Rough figures, taken from calculations and perturbed at random.

Approximate hybrid DFT (HSE06) puts the binding energy (positive if they attract) (between neutral defects) for Cl_O-N_O in sapphire (alumina) at 5.75 eV.
Approximate HSE06 + spin-orbit coupling | Al0.4375Ga0.5625As0.4375Sb0.5625/In0.5625Al0.125Ga0.3125As, strained to InP (001) | electron barrier from the first layer into the second | -1.04 eV
The short answer is that the approximate r2SCAN+rVV10 with HSE06 band edges conduction offset (film less substrate) for Fd-3m ZnGa2O4(110) on P-4m2 AlInAs2(112) [zincblende (110)] is about -0.3 eV.
At the approximate hybrid DFT (HSE06) level, the binding energy (positive if they attract) (between neutral defects) for C_N-Li_Al in wurtzite aluminum nitride (P63mc, No. 186) (remark: C_N–Li_Al can rearrange into a lower defect) is 0.82 eV.
Question: For the HfGeO4(001)/RuSi(100) heterointerface, what is the valence offset (film less substrate) in approximate r2SCAN+rVV10 with HSE06 band edges? Answer: about -3.79 eV.
We consider N_O-H_i in rhombohedral lanthanum aluminate (remark: the host may rearrange around N_O–H_i(+2)), for which the approximate hybrid DFT (HSE06) metastable transition level below conduction band (+3/+2) is about 4.6 eV.
With approximate DFT (r2SCAN), the segregation energy (from the interior of In0.25Ga0.75As) for Mg substituting for Ga or In at the In0.25Ga0.75As/GaAs(001) interface (impurity sheet density 1.56×10¹⁴ cm⁻²) is 0.04 eV.
Approximate hybrid DFT (HSE06) puts the migration barrier (within the (0 0 1) plane) for Cr hopping between interstitial positions in bulk 2H-molybdenum disulfide (q=+1, unpaired electrons: 5) at about 0.27 eV.
This section concerns Al_Hf-F_O in monoclinic HZO (Pc, No. 7, ordered mixed crystal), whose transition level above valence band (-1/-2) in approximate PBE0 is 5.65 eV.
